Crystal	Space group	Method	Remark	Result
a-Al0.7Ta0.24Si0.06O1.77	-	ML-r2SCAN	a learned potential made the glass	estimated electronic band gap taking tail states into account 3.92 eV
H10C4Br4NF5	P-1	ML-r²SCAN+rVV10	-	formation energy -0.62 eV/atom